Crystal & Functional & Gibbs free energy of grain boundary segregation [eV] \\
\hline
solid solution of platinum in aluminum at a temperature of 400 K & ML-DFT (r2SCAN) & -0.58 \\
solid solution of selenium in copper at a temperature of 900 K & ML-DFT (r2SCAN) & -0.78 \\
Li in Cu at 500 K & ML-DFT (r2SCAN) & -0.25 \\
Ba in Al at 650 K & ML-DFT (r2SCAN) & -2.23 \\
Sn in Co at 650 K & ML-DFT (r2SCAN) & -0.64 \\
solid solution of fluorine in cobalt at a temperature of 600 K & ML-DFT (r2SCAN) & -1.29 \\
Be in Pd at 700 K & ML-DFT (r2SCAN) & -0.52 \\
solid solution of thallium in rhodium at a temperature of 650 K & ML-DFT (r2SCAN) & -0.80 \\
solid solution of tantalum in rhodium at a temperature of 400 K & ML-DFT (r2SCAN) & -0.20 \\
solid solution of aluminum in rhodium at a temperature of 600 K & ML-DFT (r2SCAN) & -0.18 \\
solid solution of tellurium in platinum at a temperature of 550 K & ML-DFT (r2SCAN) & -0.77 \\
Pd dissolved in Co (hcp) at 600 K & ML-DFT (r2SCAN) & -0.26 \\
solid solution of bromine in copper at a temperature of 550 K & ML-DFT (r2SCAN) & -1.14 \\
solid solution of calcium in copper at a temperature of 750 K & ML-DFT (r2SCAN) & -1.34 \\
solid solution of oxygen in ruthenium at a temperature of 850 K & ML-DFT (r2SCAN) & -1.41 \\
solid solution of hafnium in cobalt at a temperature of 650 K & ML-DFT (r2SCAN) & -0.76 \\
solid solution of iridium in aluminum at a temperature of 500 K & ML-DFT (r2SCAN) & -0.63 \\
solid solution of indium in molybdenum at a temperature of 600 K & ML-DFT (r2SCAN) & -0.93 \\
solid solution of antimony in copper at a temperature of 450 K & ML-DFT (r2SCAN) & -0.75 \\
solid solution of bromine in silver at a temperature of 450 K & ML-DFT (r2SCAN) & -0.57 \\
Bi in Rh at 550 K & ML-DFT (r2SCAN) & -0.94 \\
Te in Al at 850 K & ML-DFT (r2SCAN) & -1.07 \\
solid solution of vanadium in cobalt at a temperature of 450 K & ML-DFT (r2SCAN) & -0.19 \\
solid solution of rhodium in copper at a temperature of 800 K & ML-DFT (r2SCAN) & -0.13 \\